Estimates, from a fitted model

Table. ML-estimated Debye temperature θ_D [kelvin].
Pm-3m Na0.21Lu0.79B6 is 671
Hf2La2O5Te2 is 273
PbAgHo is 226
OsAsP is 470
La2Si9Sn is 382
Ti3Ge is 375
CuRh2Se3.76Te0.24 is 194
CaAg0.7Cu0.3Bi is 192
Mo2GaNaO8 is 351
Sn2AlLu5 is 227
Ni0.9Ag0.1 (Fm-3m, cubic) is 405
Fe0.07Ni0.93 is 461
Tl0.3Al0.7 is 193
NbCeSb3 (Pbcm, orthorhombic) is 222
YB2Ru2 (Fddd, orthorhombic) is 384
ZnCa10P6F4 is 412
Bi2BaP2 is 168
HoP5 is 374
Ni2SmP2 is 410
CeNi0.8Bi1.9082Sb0.1218 is 187
Cu2.79Ag0.21SbSe4 (I-42m, tetragonal) is 231
BiFeAsS4 is 232
AlZrCl2 is 275
ScCo2NbO6 is 510